Machine-learning estimates, not calculations

estimated HSE06 predicts that Cl on N's site next to interstitial O in hexagonal GaN has a binding energy of the neutral pair of 3.36 eV.
estimated HSE06 predicts that Ti on Si's site next to interstitial C in 4H-SiC has a binding energy for Ti_Si(0) + C_i(-1) → Ti_Si–C_i(-1) of 1.48 eV.
estimated HSE06 gives La on Hf's site next to interstitial N in monoclinic HfO2 a reaction energy gain for La_Hf(-1) + N_i(+3) → La_Hf–N_i(+2) of 1.22 eV.
surrogate HSE06 gives interstitially diffusing Sr in charge state +2 in Al2O3 (corundum) a diffusion barrier of 2.97 eV.